Surrogate-model predictions for possibly hypothetical materials:

LiCl(100) (Fm-3m)/BaNiF6(10-10) (R-3m) stack by ML-r2SCAN+rVV10 with HSE06 band edges => valence offset (film less substrate) 2.54 eV
SrTiO3(100) (Pm-3m)/AgInS2(101) (I-42d) stack by ML-r2SCAN+rVV10 with HSE06 band edges => valence offset (film less substrate) -1.71 eV